Crystal & Space group & Case & Functional & Result \\
\hline
V$_4$PZnN$_2$ & P-6m2, no. 187 & - & ML-DFT (r2SCAN) & estimated band gap 0.0 eV \\
lanthanum magnesium titanium oxide (La$_2$MgTiO$_6$) & P2$_1$/c, no. 14 & neutral Mg monovacancy, Mg-rich growth conditions & ML-r2SCAN+U & defect formation energy 9.1 eV \\
Te$_{15}$Pd$_{15}$W$_4$ & Pnna, no. 52 & (012) surface & an ML model of the study of adsorption in HSE06 (starting from r2SCAN's structures) & adsorption energy of CO by HSE06 -1.1 eV \\
potassium zinc bromide (K$_3$ZnBr$_5$) & R3, no. 146 & (01-12) surface & ML-DFT (r2SCAN) & ionization energy 6.1 eV \\
ZnGd$_4$ON$_4$ & I4/m, no. 87 & - & ML-DFT (r2SCAN) & hole mass 0.8 m_e \\
N$_4$MnGe$_2$ & Cmme, no. 67 & - & ML-DFT (r2SCAN) & energy of formation -0.1 eV/atom \\
Mg-Al-V compound MgAl$_6$V & I4/mmm, no. 139 & - & ML-DFT (r2SCAN) & mean linear thermal expansion at 300 K 14 ppm/K \\
SnSbBS$_4$ & P2$_1$, no. 4 & (201) surface & ML-r2SCAN+rVV10 & ionization energy 5.6 eV \\